Hf3TiO8 (I-42m), N on O's site, in the growth that favours it most | ML-r2SCAN with HSE06 band edges (remark: further charges may be stable) | energy of defect formation with the Fermi level at the gap centre 1.59 eV
Ba2OS (P4/nmm), O on S's site, in the growth that favours it most | ML-r2SCAN+rVV10 with HSE06 band edges (remark: further charges may be stable) | energy of defect formation with the Fermi level at the gap centre 0.90 eV
monoclinic InTm2Na3Se6 (#12), sodium-site magnesium (MgNa), in the growth that favours it most | ML-r2SCAN+rVV10 with HSE06 band edges (remark: further charges may be stable) | energy of defect formation with the Fermi level at the gap centre 0.07 eV
monoclinic ZrInAuS4 (#15), indium on the zirconium site (InZr), in the growth that favours it most | ML-r2SCAN with HSE06 band edges (remark: further charges may be stable) | energy of defect formation with the Fermi level at the gap centre 0.56 eV
orthorhombic ordered Y3Sc2Ge4Te5.5Se4.5 (#44), germanium-site vacancy (VGe), in the growth that favours it most | ML-r2SCAN with HSE06 band edges (remark: further charges may be stable) | energy of defect formation with the Fermi level at the gap centre 0.02 eV
monoclinic LiBC2O6 (#5), hydrogen interstitial (H_i) | an ML model of the study of a defect (r2SCAN, against HSE06's band edges, with one trapped carrier's self-interaction removed) (remark: further charges may be stable) | mid-gap defect formation energy in the most favourable chemical-potential limit 2.00 eV
SrRuO3(O2) (C2/m), Mo on Ru's site, in the growth that favours it most | ML-r2SCAN with HSE06 band edges (remark: further charges may be stable) | energy of defect formation with the Fermi level at the gap centre 0.89 eV
monoclinic Ti4Ba2O9F2 (#12), oxygen-site indium (InO), in the growth that favours it most | ML-r2SCAN with HSE06 band edges (remark: further charges may be stable) | energy of defect formation with the Fermi level at the gap centre 0.67 eV
monoclinic Ca4GeN4 (#14), hydrogen interstitial (H_i) | an ML model of the study of a defect (r2SCAN, against HSE06's band edges) (remark: further charges may be stable) | mid-gap defect formation energy in the most favourable chemical-potential limit 0.18 eV
orthorhombic AlY3O6 (#36), oxygen-site nitrogen (NO), in the growth that favours it most | ML-r2SCAN with HSE06 band edges (remark: further charges may be stable) | energy of defect formation with the Fermi level at the gap centre 1.27 eV
triclinic AlK3As2 (#2), aluminum-site silicon (SiAl), in the growth that favours it most | ML-r2SCAN+rVV10 with HSE06 band edges (remark: further charges may be stable) | energy of defect formation with the Fermi level at the gap centre 0.04 eV
orthorhombic HfCdS3 (#62), cadmium-site ruthenium (RuCd), in the growth that favours it most | ML-r2SCAN+rVV10 with HSE06 band edges (remark: further charges may be stable) | energy of defect formation with the Fermi level at the gap centre 1.00 eV